A fitted model's guesses for materials that may not exist (not calculations):

We ran ML-r2SCAN+rVV10 on orthorhombic V₃Li₃K₂Cs₈S₁₄ (No. 70) and found that its lattice vibrational free energy at 298 K is -31 meV atom⁻¹.